Estimates for ideal, clean interfaces

crystal	method	remark	W_sep [J m⁻²]
Al-terminated 211 MAX-structured Ta2AlC(0001)/Ag(111) interface	ML-estimated r2SCAN+rVV10	this method has passed no lab check, and failed one on pairs that react	2.61
In(101) on a B13C2(01-12) substrate	ML-estimated r2SCAN+rVV10	-	2.22
P-3m1 Hf2N2S(0001) on P42/mnm GeO2(100)	ML-estimated r2SCAN+rVV10	-	0.46
I4/mmm HfH2(112) on Fm-3m Ir2P(111)	ML-estimated r2SCAN+rVV10	-	3.35
RbO(001) on a PrAlO3(11-20) substrate	ML-estimated r2SCAN+rVV10	-	0.24
HfO2(010) [Pbca] on a CsCuO(100) substrate	ML-estimated r2SCAN+rVV10	-	1.29
Pnnm OsP2(101) on I4/mmm K2MgH4(001)	ML-estimated r2SCAN+rVV10	-	0.61
TaS2(0001) on a CuAu3(100) substrate	ML-estimated r2SCAN+rVV10	-	1.5